Values estimated by a neural network for known or invented materials

[ML-r2SCAN meta-GGA] Nb5C4 [P321]: energy of formation = -0.64 eV/atom
[ML-r2SCAN meta-GGA] tetragonal RhPd8Ga7Mg32Hf16 [I-4]: energy of formation = -0.33 eV/atom
[ML-r2SCAN meta-GGA] tetragonal TcK2NaO4 [I-42m]: energy of formation = -1.74 eV/atom
[ML-r2SCAN meta-GGA] orthorhombic Pd5BaP2 [Immm]: energy of formation = -0.68 eV/atom
[ML-r2SCAN meta-GGA] Y4TiC4 [C2/m]: energy of formation = -0.47 eV/atom
[ML-r2SCAN+rVV10] Fr3CsK7Rb21S16 [P-4m2]: energy of formation = -1.24 eV/atom
[ML-r2SCAN meta-GGA] tetragonal Ce2NaKO5 [I4/mcm]: energy of formation = -2.99 eV/atom
[ML-r2SCAN meta-GGA] tetragonal Ga4PtIr3 [P4/mmm]: energy of formation = -0.45 eV/atom